ML-HSE06 predicts that the (100) XeCl2 surface (I4/mmm, #139) (from the bulk band edges) has an IP of 7.7 eV. ML-r²SCAN gives the (010) Al3Ga4N7 surface (P-1, #2) (from the bulk band edges) an IP of 6.0 eV. ML-HSE06 predicts that the (20-21) TiGe2N4 surface (P63/mmc, #194) (from the bulk band edges) has an IP of 6.2 eV. ML-HSE06 gives the (100) MgHg2Cd2O5 surface (I-4m2, #119) (from the bulk band edges) an IP of 6.3 eV. ML-r²SCAN predicts that the (010) Ra3Sc(CO3)F7 surface (Cmcm, #63) (from the bulk band edges) has an IP of 6.6 eV. ML-r²SCAN gives the (10-11) RhScO3 surface (R-3c, #167) (from the bulk band edges) an IP of 4.6 eV. ML-HSE06 gives the (010) surface of CdZnO2 (Pna21) (from the bulk band edges) an IP of 6.7 eV. ML-r²SCAN predicts that the (101) Sr3SiO5 surface (P4/ncc, #130) (from the bulk band edges) has an IP of 5.0 eV. ML-r2SCAN+rVV10 gives the (010) C12H8I2MnAs4 surface (Pnnm, #58) (from the bulk band edges) an IP of 4.9 eV. ML-r²SCAN predicts that the (110) BiBO3 surface (Cmcm, #63) (from the bulk band edges) has an IP of 5.9 eV. ML-HSE06 predicts that the (110) K2CuBr2Cl2 surface (Cmce, #64) (from the bulk band edges) has an IP of 6.8 eV. ML-HSE06 predicts that the (20-1) surface of Mg2P2O7 (P21/c) (from the bulk band edges) has an IP of 9.2 eV. ML-r²SCAN gives the (100) Mg3CaSb2O9 surface (C2/c, #15) (from the bulk band edges) an IP of 5.9 eV. ML-HSE06 gives the (112) BaMo3(BO3)4 surface (I4cm, #108) (from the bulk band edges) an IP of 5.2 eV. ML-r²SCAN predicts that the (001) surface of Ga4TiO8 (C2/m) (from the bulk band edges) has an IP of 8.5 eV. ML-HSE06 gives the (001) Nd3Si2Se8Br surface (C2/c, #15) (from the bulk band edges) (remark: 4f levels left out) an IP of 6.4 eV. ML-HSE06 gives the (001) Be4ZrN4 surface (P2/c, #13) (from the bulk band edges) an IP of 5.4 eV. ML-HSE06 gives the (10-1) P18H16CdN14S2 surface (P-1, #2) (from the bulk band edges) an IP of 5.7 eV. ML-HSE06 predicts that the (110) BaSF surface (C2/m, #12) (from the bulk band edges) has an IP of 4.5 eV. ML-HSE06 predicts that the (10-10) surface of CsNiBr3 (P63/mmc) (from the bulk band edges) has an IP of 6.2 eV. ML-r²SCAN predicts that the (100) C3H7N3O4S surface (P21/c, #14) (from the bulk band edges) has an IP of 6.5 eV. ML-r²SCAN gives the (211) surface of AcO(NO3) (Pnnm) (from the bulk band edges) an IP of 6.7 eV. ML-HSE06 gives the (101) BaIrO4 surface (I41/a, #88) (from the bulk band edges) an IP of 5.5 eV. ML-r2SCAN+rVV10 predicts that the (10-10) AuRhS2 surface (P63/mmc, #194) (from the bulk band edges) has an IP of 5.8 eV.